1. Sr2Ca3Ni2 in C2/m: ML-r²SCAN mean sound speed 2.26 km/s
2. Sr4BiSbO in Cmcm: ML-r2SCAN+rVV10 mean sound speed 2.60 km/s
3. Ca2Pr3MgCu3Te3Se6 in P-1: ML-r²SCAN mean sound speed 2.51 km/s
4. BaCu2O4 in Imma: ML-r2SCAN+U mean sound speed 2.31 km/s
5. CuMn2GeS4 in I-42m: ML-r²SCAN mean sound speed 2.18 km/s
6. Ag2Au3In in Cmmm: ML-r²SCAN mean sound speed 1.34 km/s
7. Ga4Hf5O16 in C2/m: ML-r²SCAN mean sound speed 3.36 km/s
8. CeCdF6 in Pmm2: ML-r²SCAN mean sound speed 2.47 km/s
9. YNi4Cu8 in I4/mmm: ML-r²SCAN mean sound speed 2.95 km/s
10. Sr2Si in Pnma: ML-r²SCAN mean sound speed 2.60 km/s
11. BaSc2Bi2S in P4/mmm: ML-r2SCAN+rVV10 mean sound speed 2.36 km/s
12. Mo8Ti in I4/mmm: ML-r²SCAN mean sound speed 3.87 km/s